ML-r2SCAN meta-GGA gives BF3 in P4/nmm, no. 129 an ε(0) of 3.6. ML-r2SCANh gives Sr6La2GaGe4As11 in Cc, no. 9 an ε(0) of 18. ML-r2SCAN meta-GGA gives MgZrZnSb4IrO16 in P-1, no. 2 an ε(0) of 16. ML-r2SCANh predicts that neodymium tungsten nitride (NdWN3) in Pna2_1, no. 33 has an ε(0) of 61. ML-r2SCAN meta-GGA predicts that HfSc7Al16Sn7P7O12 in R-3m, no. 166 has an ε(0) of 19. ML-r2SCANh gives K2TeS4 in C2/m, no. 12 an ε(0) of 12. ML-r2SCAN+rVV10 predicts that Si2Se3 in C2/c, no. 15 has an ε(0) of 7. ML-DFT (PBEsol) gives Li2Ge2O5 in Imm2, no. 44 an ε(0) of 7. ML-r2SCANh predicts that Zn3Se2S in Cmc21 has an ε(0) of 9. ML-r2SCAN and r2SCAN+rVV10 predicts that barium calcium arsenide (BaCa2As2) in P-3m1, no. 164 has an ε(0) of 13. ML-r2SCAN and r2SCAN+rVV10 gives K2AsPS6 in C2/c an ε(0) of 7. ML-HSEsol predicts that silver manganese chloride (AgMnCl2) in Ibam, no. 72 has an ε(0) of 7.